# Machine-learning estimates (not first-principles results)

| Crystal | Space group | System | Theory | Depth of the deepest CTL from the closest band edge [eV] |
|---|---|---|---|---|
| ordered CdSe0.75S0.25 | Pmn21 | Sb-on-Se substitution (Sb(Se)) | ML-r²SCAN+rVV10, against HSE06's band edges | 0.77 |